These calculated values have been blurred a little, so none is exact

compound  space group  case  functional  result
monoclinic HfO2  P21/c  La_Hf substitution next to the O vacancy  approximate HSE06  E_B (neutral) 3.73 eV
α-Al2O3  R-3c  complex of Y at an Al site and an O_i interstitial  approximate HSE06  charge-neutral pair binding energy 0.51 eV